The following values are all machine-learning estimates of the named functional's results, rather than calculations or measurements. Some random noise has been added.

Here the relaxed work of adhesion for an overlayer of Pt(111) on rock salt-type MgO(110) with 10.3 atoms/nm² of H at the buried interface (remark: this method failed a lab check: a work of adhesion's change between two substrates) is given by surrogate r2SCAN+rVV10 as 1.9 J/m².
The predicted work of separation (relaxed separated slabs minus the joined interface, per unit area, with the impurity on its preferred side) for an overlayer of Au(001) on B-terminated aluminium diboride-type NbB$_{2}$(0001) with 1.2e15 O atoms per square centimetre at the buried interface (remark: this method has passed no lab check, and failed one on pairs that react), using surrogate r2SCAN+rVV10, is 0.3 J/m².
Based on surrogate r2SCAN, the impurity-modified work of separation for ruthenium diboride-type OsB$_{2}$(110) coated with Na(110), with 3.6 H atoms per square nanometre at the boundary (remark: not checked against measurements) is estimated at 1.24 J/m².
As for Fe(110) bonded to CuAl2-type Ni$_{2}$B(101) with H at a dose of 3.9e14 cm^-2 in between (remark: this method has passed no lab check, and failed one on pairs that react), the relaxed film-substrate work of separation with surrogate r2SCAN+rVV10 comes out at 4.2 J/m².
